A fitted model's guesses:

Q: What does ML-r2SCAN meta-GGA give for CaZn₁₁Al (space group C2/m)?
A: The longitudinal elastic wave velocity (vl) is 4.86 km s⁻¹.

Task: estimate the ML-r2SCAN+U+rVV10 result for palladium tetrafluoride (space group C2/c).
Answer: longitudinal elastic wave velocity (vl) 3.59 km s⁻¹

Q: What does ML-r2SCAN meta-GGA give for calcium diazenide (space group C2/c)?
A: The longitudinal elastic wave velocity (vl) is 6.78 km s⁻¹.

Task: estimate the ML-r2SCAN meta-GGA result for Sr₃AgNbO₆ (space group R3̄c).
Answer: longitudinal elastic wave velocity (vl) 5.34 km s⁻¹

Q: What does ML-r2SCAN+U give for MnSnF₄ (space group P1̄)?
A: The longitudinal elastic wave velocity (vl) is 3.76 km s⁻¹.

Task: estimate the ML-r2SCAN meta-GGA result for MnGaPo₂ (space group P4/nmm).
Answer: longitudinal elastic wave velocity (vl) 2.25 km s⁻¹

Q: What does ML-r2SCAN meta-GGA give for RhAu₂Zn₂ (space group Cmmm)?
A: The longitudinal elastic wave velocity (vl) is 3.99 km s⁻¹.

Task: estimate the ML-r2SCAN meta-GGA result for KMg(SeCN)₃ (space group P6₃).
Answer: longitudinal elastic wave velocity (vl) 3.16 km s⁻¹

Task: estimate the ML-r2SCAN meta-GGA result for NiAuF6 (space group P21/c).
Answer: longitudinal elastic wave velocity (vl) 3.42 km s⁻¹

Task: estimate the ML-r2SCAN+rVV10 result for La₄SbAs₃ (space group Pmmm).
Answer: longitudinal elastic wave velocity (vl) 4.46 km s⁻¹

Task: estimate the ML-r2SCAN meta-GGA result for Li₃ZrMn₇Ni₂₇Pt (space group C2).
Answer: longitudinal elastic wave velocity (vl) 5.76 km s⁻¹

Task: estimate the ML-r2SCAN meta-GGA result for MnCu₅Au₆ (space group P2/m).
Answer: longitudinal elastic wave velocity (vl) 3.65 km s⁻¹

Task: estimate the ML-r2SCAN+rVV10 result for V3Te2Se (space group P-3m1).
Answer: longitudinal elastic wave velocity (vl) 4.38 km s⁻¹

Q: What does ML-r2SCAN meta-GGA give for Zr₂Cu₃In₂ (space group R3̄m)?
A: The longitudinal elastic wave velocity (vl) is 4.62 km s⁻¹.

Q: What does ML-r2SCAN meta-GGA give for ruthenium disulfide (space group Pnnm)?
A: The longitudinal elastic wave velocity (vl) is 7.46 km s⁻¹.

Q: What does ML-r2SCAN meta-GGA give for ThCo₃W₂ (space group P6/mmm)?
A: The longitudinal elastic wave velocity (vl) is 4.61 km s⁻¹.

Q: What does ML-r2SCAN meta-GGA give for HfNiSi₂ (space group Cmcm)?
A: The longitudinal elastic wave velocity (vl) is 5.71 km s⁻¹.

Task: estimate the ML-r2SCAN meta-GGA result for Y₃PdSn₈ (space group R3̄m).
Answer: longitudinal elastic wave velocity (vl) 3.86 km s⁻¹

Task: estimate the ML-r2SCAN meta-GGA result for Ta₂WMg (space group P4/mmm).
Answer: longitudinal elastic wave velocity (vl) 4.32 km s⁻¹

Task: estimate the ML-r2SCAN meta-GGA result for SnPt₂ (space group Fd3̄m).
Answer: longitudinal elastic wave velocity (vl) 4.04 km s⁻¹

Q: What does ML-r2SCAN meta-GGA give for CeNiP (space group P6₃/mmc)?
A: The longitudinal elastic wave velocity (vl) is 5.31 km s⁻¹.

Task: estimate the ML-r2SCAN+U result for SrFe₂Ta₂(VO₄)₆ (space group R3).
Answer: longitudinal elastic wave velocity (vl) 4.81 km s⁻¹

Q: What does ML-r2SCAN meta-GGA give for BaCaN₄ (space group C2)?
A: The longitudinal elastic wave velocity (vl) is 4.92 km s⁻¹.

Task: estimate the ML-r2SCAN meta-GGA result for ZnHfTa₂O₈ (space group C2/c).
Answer: longitudinal elastic wave velocity (vl) 5.41 km s⁻¹